Estimates for ideal, clean interfaces

film of cubic barium oxide (100) on cubic cobalt chromite (100) / surrogate r²SCAN+rVV10 / work of separation 1.21 J/m²
La(001) on TiAl-ended Ti3AlC(001) (antiperovskite structure) / surrogate r²SCAN+rVV10 (remark: this method has passed no lab check, and failed one on pairs that react) / work of separation 1.99 J/m²
film of bcc molybdenum (111) on rhombohedral strontium nitride bromide (10-14) / surrogate r²SCAN+rVV10 (remark: this method failed a lab check: work of separation) / work of separation 1.81 J/m²
Fm-3m NbC(100) on Fm-3m RbCl(110) / surrogate r²SCAN+rVV10 (remark: this method failed a lab check: work of separation) / work of separation 0.41 J/m²
C2/m Ni3Sn4(100) on F-43m GaP(100) / surrogate r²SCAN+rVV10 (remark: this method failed a lab check: work of separation) / work of separation 2.23 J/m²
AgMg (110)/zircon-type zirconium silicate (101) interface / surrogate r²SCAN+rVV10 (remark: this method failed a lab check: a work of adhesion's change between two substrates) / work of separation 1.44 J/m²
film of cubic titanium nitride (100) on tetragonal dicobalt boride (110) / surrogate r²SCAN+rVV10 / work of separation 2.91 J/m²
P63/mmc C(0001) on I4/mmm In(110) / surrogate r²SCAN+rVV10 / work of separation 0.3 J/m²
film of hexagonal lanthanum (0001) on monoclinic Ba3P14 (010) / surrogate r²SCAN+rVV10 (remark: this method failed a lab check: work of separation) / work of separation 2.01 J/m²
film of tetragonal niobium arsenide (001) on bcc tungsten (100) / surrogate r²SCAN+rVV10 / work of separation 4.78 J/m²
P4/mmm MnPt(110) on P-3m1 TiTe2(0001) / surrogate r²SCAN+rVV10 / work of separation 1.35 J/m²
film of C15 YRh2 (110) on tetragonal trinickel phosphide (100) / surrogate r²SCAN+rVV10 / work of separation 3.57 J/m²
film of orthorhombic calcium bromide (010) on cubic ScPdSb (100) / surrogate r²SCAN+rVV10 / work of separation 0.51 J/m²
film of hexagonal dihafnium sulfide (0001) on orthorhombic calcium bromide (100) / surrogate r²SCAN+rVV10 (remark: this method failed a lab check: work of separation) / work of separation 0.97 J/m²
film of body-centered tetragonal indium (110) on tetragonal Ca4As2O (101) / surrogate r²SCAN+rVV10 (remark: this method failed a lab check: work of separation) / work of separation 0.98 J/m²
film of monoclinic zirconium tritelluride (001) on bcc cesium (100) / surrogate r²SCAN+rVV10 / work of separation 1.02 J/m²
film of tetragonal tantalum dioxide (101) on tetragonal tribarium silicate (110) / surrogate r²SCAN+rVV10 (remark: this method failed a lab check: work of separation) / work of separation 2.44 J/m²
niobium (110)/B-type pentoxide-type niobium pentoxide (100) interface / surrogate r²SCAN+rVV10 (remark: this method failed a lab check: a work of adhesion's change between two substrates) / work of separation 3 J/m²
film of hexagonal NbAu2 (11-20) on cubic PdCu3 (100) / surrogate r²SCAN+rVV10 / work of separation 3.8 J/m²
film of cubic NiMnSb (111) on hexagonal zinc (0001) / surrogate r²SCAN+rVV10 / work of separation 2.38 J/m²
film of hexagonal Ru7B3 (10-10) on bcc radium (110) / surrogate r²SCAN+rVV10 / work of separation 2.39 J/m²
Fm-3m SnTe(100) on P-4m2 InGaSb2(001) [zincblende (100)] / surrogate r²SCAN+rVV10 / work of separation 0.75 J/m²
Al(111) on Sn-ended Zr2SnC(0001) (211 MAX structure) / surrogate r²SCAN+rVV10 (remark: this method has passed no lab check, and failed one on pairs that react) / work of separation 1.84 J/m²
film of hexagonal magnesium (0001) on rhombohedral Ti8C5 (0001) / surrogate r²SCAN+rVV10 / work of separation 3.08 J/m²
Fm-3m Pd(111) on P63/mmc ScTe(10-10) / surrogate r²SCAN+rVV10 / work of separation 1.94 J/m²
film of orthorhombic chromium monoboride (010) on tetragonal InGaSb2 (100) [zincblende (110)] / surrogate r²SCAN+rVV10 (remark: this method failed a lab check: work of separation) / work of separation 2.47 J/m²
film of C15 YRh2 (110) on γ′-Cu3Al (100) / surrogate r²SCAN+rVV10 / work of separation 3.2 J/m²
film of orthorhombic ditungsten carbide (101) on cubic iridium (110) / surrogate r²SCAN+rVV10 / work of separation 5.79 J/m²
P63/mmc Ru2B3(10-12) on P42/mnm Ti2N(110) / surrogate r²SCAN+rVV10 / work of separation 5.27 J/m²
film of hexagonal copper scandium oxide (11-22) on cubic silicon (110) / surrogate r²SCAN+rVV10 / work of separation 2.03 J/m²
film of monoclinic Pt6Si5 (001) on hexagonal Nb3S4 (10-10) / surrogate r²SCAN+rVV10 / work of separation 1.86 J/m²
Ba(110) on B-ended MgB2(10−14) (aluminium diboride structure) / surrogate r²SCAN+rVV10 (remark: this method has passed no lab check, and failed one on pairs that react) / work of separation 1.59 J/m²